Tb5Ni2Ga4 (Fd-3m, cubic) by ML-r2SCAN → Young's modulus E 100 GPa
RhZnSi (Ima2, orthorhombic) by ML-r2SCAN → percentage of solar radiation absorbed by an opaque slab 47 %
Ru3In3P4 (Im-3m, cubic) by ML-r²SCAN+rVV10 → ρ 7.6 g/cc
NiRuPt2 (Pmmm, orthorhombic) by ML-r2SCAN → imaginary dielectric function ε_2 (interband only) at 1 eV 82
ScPSe (P213), at 300 K by ML-r2SCAN → isochoric heat capacity Cv 1.9 MJ/(m³ K)
BaGa4O7 (Pmn21) by ML-r2SCAN → ionic dielectric constant ε_ion 9
GeVO4 (Imma, orthorhombic) by ML-r²SCAN+U → phonon free energy F_ph(100 K) 79 meV atom⁻¹
Pt(111) (Fm-3m)/ZnSiO3(0001) (R-3) by ML-r²SCAN+rVV10 → minimum interfacial distance 2.6 Å